Estimates for ideal, clean interfaces

Within surrogate r2SCAN+rVV10, Ni2In3(0001) on Ni3P(110) is found to have a work of separation of 2.1 J/m².

AuZn(100) on BaI2(001) was studied in surrogate r2SCAN+rVV10 (remark: this method failed a lab check: work of separation), where its work of separation equals 0.49 J/m².

Cs(100) on Ta2AlC(0001) was studied in surrogate r2SCAN+rVV10, where its work of separation equals 0.85 J/m².

Pm-3m CuAu3(100) on Pnma TiB(210) was studied in surrogate r2SCAN+rVV10, where its work of separation equals 3.59 J/m².

Within surrogate r2SCAN+rVV10, Ir3Ge7(100) on SrS2(112) (remark: this method failed a lab check: work of separation) is found to have a work of separation of 1.05 J/m².

Within surrogate r2SCAN+rVV10, CaZn2P2(0001) on KSmS2(0001) is found to have a work of separation of 0.3 J/m².

Ti(0001) on La2SiO5(100) (X1 oxyorthosilicate structure) was studied in surrogate r2SCAN+rVV10 (remark: this method failed a lab check: a work of adhesion's change between two substrates), where its work of separation equals 1.79 J/m².

R-3m B13C2(01-15) on P4/mmm TiAlN2(001) [rock salt (100)] was studied in surrogate r2SCAN+rVV10, where its work of separation equals 2.83 J/m².

Au(001) on Mo2C(101) was studied in surrogate r2SCAN+rVV10 (remark: this method has passed no lab check, and failed one on pairs that react), where its work of separation equals 3.03 J/m².

Within surrogate r2SCAN+rVV10, Fd-3m LaRh2(100) on F-43m BeSe(100) (remark: this method failed a lab check: work of separation) is found to have a work of separation of 2.29 J/m².

Within surrogate r2SCAN+rVV10, P-3m1 TiSe2(0001) on P-3m1 Zr5Te6(10-10) is found to have a work of separation of 0.27 J/m².

Within surrogate r2SCAN+rVV10, Hf(10-10) on W2C(010) is found to have a work of separation of 5.64 J/m².